Surrogate-model predictions for known or invented materials (not simulated directly):

Ti<sub>6</sub>MnAuO<sub>13</sub> (space group #156), (0001) surface, from the bulk band edges
functional: ML-r2SCAN+U
E<sub>vac</sub> − E<sub>VBM</sub>: 5.37 eV

Sr<sub>5</sub>TeS<sub>4</sub> (space group #12), (0 1 0) surface, from the bulk band edges
functional: ML-hybrid DFT (HSE06)
E<sub>vac</sub> − E<sub>VBM</sub>: 4.59 eV

Rb2SrIn2O6 (space group I4/mmm), (102) surface, from the bulk band edges
functional: ML-hybrid DFT (HSE06)
E<sub>vac</sub> − E<sub>VBM</sub>: 4.62 eV

CaBi2O6 (space group P63/mcm), (0001) surface, from the bulk band edges
functional: ML-hybrid DFT (HSE06)
E<sub>vac</sub> − E<sub>VBM</sub>: 7.09 eV

SrZn<sub>2</sub>F<sub>6</sub> (space group #162), (11-20) surface, from the bulk band edges
functional: ML-hybrid DFT (HSE06)
E<sub>vac</sub> − E<sub>VBM</sub>: 9.57 eV

AlP (space group #216), (1 1 0) surface, from the bulk band edges
functional: ML-r2SCAN+rVV10
E<sub>vac</sub> − E<sub>VBM</sub>: 5.94 eV

Mg3ZnTe4 (space group P-43m), (100) surface, from the bulk band edges
functional: ML-r2SCAN+rVV10
E<sub>vac</sub> − E<sub>VBM</sub>: 6.93 eV

ScNbO<sub>4</sub> (space group #14), (0 0 1) surface, from the bulk band edges
functional: ML-hybrid DFT (HSE06)
E<sub>vac</sub> − E<sub>VBM</sub>: 7.59 eV